Estimates from a network trained on simulations (not first-principles results).

When melt-quenched amorphous Mg0.51Si0.49O0.73N0.507 is calculated with ML-r²SCAN+rVV10 (remark: a learned potential made the glass), the mass density (ρ) is 2.88 g/cm^3. We ran ML-r²SCAN, without spin-orbit coupling, over all directions on SrMg7Zn4O12 (Cc) and found that its average electron effective mass is 0.36 mₑ.